ML-r²SCAN gives Pr2V5Mo12S24 [R-3, No. 148] a plasma frequency ωp of 0.75 eV.
ML-r²SCAN predicts that Cr2Pd3Ti [Cmmm] has a plasma frequency ωp of 2.76 eV.
ML-r²SCAN gives Zr6Zn7Ga8Pd7Rh8 [R3m] a plasma frequency ωp of 2.68 eV.
ML-r²SCAN predicts that Ag2Hf3Nb [P21/m] has a plasma frequency ωp of 3.11 eV.
ML-r²SCAN predicts that Nb3NiN [Cmcm, No. 63] has a plasma frequency ωp of 3.13 eV.
ML-r²SCAN gives MgScTi5In [I4/mmm] a plasma frequency ωp of 1.96 eV.
ML-r²SCAN predicts that Sr2AuZn [P2_1/m, No. 11] has a plasma frequency ωp of 3.82 eV.
ML-r²SCAN gives Cd2In12NiSe9 [P2/c, No. 13] an unscreened plasma frequency ωp from the r²SCAN functional of 1.91 eV.